Estimated by a model fitted to DFT

{"compound": "diamond cubic Si", "system": "one C atom in an interstitial position immediately neighbouring Li at an interstitial site", "method": "surrogate HSE06", "remark": "shallow levels aren't counted", "transition level for +1/0 relative to the VBM [eV]": 0.52}
{"compound": "monoclinic HfO2", "system": "nearest-neighbor pair of a Te atom occupying an O site and Na replacing a Hf atom", "method": "surrogate HSE06", "remark": "shallow levels aren't counted", "energy of the +1/-1 transition above the valence band top [eV]": 2.36}
{"compound": "α-quartz SiO2", "space_group": "P3221", "system": "Zn on the Si sublattice paired with the F_i defect at nearest-neighbour distance", "method": "surrogate HSE06", "remark": "shallow levels aren't counted", "position of the +1/0 level above the VBM [eV]": 0.68}
{"compound": "ceria (CeO2)", "space_group": "Fm-3m", "system": "N at an O site beside N at an O site", "method": "surrogate HSE06", "remark": "shallow levels aren't counted", "energy of the +6/+4 transition below the conduction band bottom [eV]": 2.66}
{"compound": "quartz-type GeO2", "system": "Ti on Ge's site next to interstitial H", "method": "ML-predicted HSE06", "binding energy of the +1 complex [eV]": 0.15}
{"compound": "4H-SiC", "space_group": "P63mc", "system": "substitutional Mn on the Si site adjacent to a vacancy left by a missing C atom", "method": "surrogate HSE06", "remark": "shallow levels aren't counted", "transition level above valence band (+2/+1) [eV]": 0.08}
{"compound": "monoclinic ZrO2", "system": "C on Zr's site next to La on Zr's site", "method": "ML-HSE06", "remark": "shallow levels aren't counted", "ε(-3/-5) referenced to the valence band edge [eV]": 4.95}
{"compound": "SiGe, ordered as zinc blende (the real alloy is random)", "system": "C on interstitial sites [+2]", "method": "ML-predicted HSE06", "rate-limiting migration barrier [eV]": 0.92}
{"compound": "wurtzite BeO", "system": "nearest-neighbor pair of a Cr interstitial and substitutional In on the Be sublattice", "method": "ML-HSE06", "binding energy of the +4 complex [eV]": -2.02}
{"compound": "cubic Sc2O3", "space_group": "Ia-3", "system": "Co_i-F_i complex", "method": "ML-HSE06", "neutral complex dissociation energy [eV]": 4.05}
{"compound": "Ir", "space_group": "Fm-3m", "system": "vanadium migration by the vacancy mechanism, fcc, on Ir's site, paired with a vacancy of Ir", "method": "ML-predicted DFT (r2SCAN)", "migration barrier [eV]": 2.25}
{"compound": "rock-salt MgO", "system": "nearest-neighbor pair of interstitial Mn and interstitial Li", "method": "surrogate HSE06", "remark": "shallow levels aren't counted", "+2/+1 ionization level above the VBM [eV]": 4.17}